Wherever a method is named below, the value is a machine-learned estimate of what it would give, not a calculation or measurement. Some random noise has been added.

Q: What is the surrogate r2SCAN interface segregation energy for substitutional C placed at the NiGe-on-Ge(001) interface (remark: an idealized interface)? A: -0.6 eV.
Here the binding energy (cost of moving the two defects far apart, all species neutral) for Ag occupying one In site as a nearest neighbour of a single Ga atom replacing In in bixbyite In2O3 is given by surrogate HSE06 as 0.0 eV.
We consider interstitial H at an interface site in the RuO2 (rutile type)/Si(110) stack (remark: an idealized interface), for which the surrogate r2SCAN segregation energy (best interface site versus semiconductor bulk, negative values favour pile-up) is -0.56 eV.
The surrogate HSE06 prediction for the pair binding energy (energy of the isolated neutral defects minus that of the neutral pair) of the nearest-neighbour configuration of one Se atom in place of a host O atom and Li on the Si sublattice in zircon, ZrSiO4 is 5.59 eV.
[surrogate r2SCAN+rVV10] The work of adhesion (energy per area to part the interface into relaxed surfaces, leaving the impurity where the energy is lower) for an interface holding F at 0.18 monolayer coverage between Pt(111) and Al2O3(11-20) (corundum structure) (remark: this method failed a lab check: a work of adhesion's change between two substrates) is 1.65 J/m2.
The surrogate HSE06 value of the defect-pair binding energy for an extra Nb atom between lattice sites in the first coordination shell of Y occupying one Mg site in MgO (Fm-3m) (remark: all defects neutral) is 1.6 eV.
Turning to substitutional Cr on the Ca site directly beside the Li-on-Ca substitution in fluorite CaF2, the surrogate HSE06 neutral-pair binding energy (positive when the pair is more stable than its separate neutral parts) amounts to about 7.16 eV.
We consider an extra Ru atom between lattice sites placed at the amorphous Al2Ti2O7-on-Si(001) interface (remark: an idealized interface; a learned potential made the glass), for which the surrogate r2SCAN segregation energy (energy change on moving the dopant from inside the semiconductor to its most stable interface site) is 0.1 eV.
System: substitutional Be on the Si site where HfGe meets Si(111) (remark: an idealized interface); functional: surrogate r2SCAN; energy of segregation (dopant at the optimal interface site minus dopant in the semiconductor): -2.3 eV.
What does surrogate HSE06 give for the defect-pair binding energy (all species neutral, positive for attraction) of the 1NN complex of interstitial Nb with the Ti_i defect in θ-Al2O3? 2.2 eV.
The predicted defect-pair binding energy (all species neutral, positive for attraction) for Au on the Ti sublattice and a single Mn interstitial in adjacent positions in the anatase TiO2 lattice, using surrogate HSE06, is 3.9 eV.
Result for a single H interstitial at the interface of Si(001) with an overlayer of Rh (fcc) (remark: an idealized interface), surrogate r2SCAN level, solute segregation energy (energy with the dopant at its preferred interface site less that with it in the semiconductor): -1.28 eV.
Surrogate HSE06 neutral-state binding energy for Cr on the Te sublattice and the Bi_Mo substitutional defect on neighbouring sites in monolayer MoTe2: about 1.83 eV.
